Estimated by a model fitted to DFT

| Crystal | Method | Remark | Result |
|---|---|---|---|
| TiRu(111) deposited on MgH2(100) | estimated r²SCAN+rVV10 | this method failed a lab check: work of separation | separation work 2.52 J m⁻² |
| Si2CN4(100) deposited on PbF2(110) | estimated r²SCAN+rVV10 | - | separation work 0.99 J m⁻² |
| Ni2In3(01-11) deposited on Mo(110) | estimated r²SCAN+rVV10 | - | separation work 3.24 J m⁻² |
| Cu2CdSnTe4(001) deposited on BaAgP(10-10) | estimated r²SCAN+rVV10 | - | separation work 0.83 J m⁻² |
| ZrSi2(010) deposited on Hf2Si(101) | estimated r²SCAN+rVV10 | - | separation work 3.61 J m⁻² |
| ZnTiO3(10-14) deposited on Sr3Ti2O7(001) | estimated r²SCAN+rVV10 | - | separation work 1.12 J m⁻² |
| Cmcm LaRh(001) on Cmce BaB2Se6(001) | estimated r²SCAN+rVV10 | this method failed a lab check: work of separation | separation work 1.88 J m⁻² |
| Ru(0001) in contact with BeO(10−10) | estimated r²SCAN+rVV10 | this method failed a lab check: a work of adhesion's change between two substrates | ideal work of separation (W_sep) 0.9 J m⁻² |